# Approximate values from a learned model for materials that may not exist

[ML-r2SCAN+rVV10] hexagonal AsHfPZr (P6_3mc): incompressibility = 141 GPa
[ML-r2SCAN+U] triclinic Mo6NiO15Si (P1): estimated band gap E_g = 1.19 eV